Surrogate-model predictions

Within estimated r2SCAN+rVV10, RbSmS2 (0001) [R-3m] with a Nb3Ge (111) [Pm-3n] overlayer (remark: this method failed a lab check: work of separation) is found to have a work of separation of 0.4 J/m².
Mg2Sn (110) [Fm-3m] with a LaCuOS (001) [P4/nmm] overlayer was studied in estimated r2SCAN+rVV10, where its work of separation equals 1.2 J/m².
Pnma PbBr2(001) on Fm-3m PbF2(111) was studied in estimated r2SCAN+rVV10, where its work of separation equals 0.4 J/m².
YH2 (110) [Fm-3m] with a Pd2Si (10-10) [P-62m] overlayer was studied in estimated r2SCAN+rVV10, where its work of separation equals 2.1 J/m².
Lu2Ti2O7 (110) [Fd-3m] with a PdTe (10-10) [P63/mmc] overlayer was studied in estimated r2SCAN+rVV10 (remark: this method failed a lab check: work of separation), where its work of separation equals 0.3 J/m².
Within estimated r2SCAN+rVV10, LaPt2 (111) [Fd-3m] with a LiPd (10-11) [P-6m2] overlayer is found to have a work of separation of 2.7 J/m².
Within estimated r2SCAN+rVV10, P-62m TaN(10-11) on R-3c Ga2O3(01-12) (remark: this method failed a lab check: work of separation) is found to have a work of separation of 2.3 J/m².
Within estimated r2SCAN+rVV10, Nb (110)/SrMoO4 (112) (remark: this method failed a lab check: a work of adhesion's change between two substrates) is found to have a work of separation of 1.7 J/m².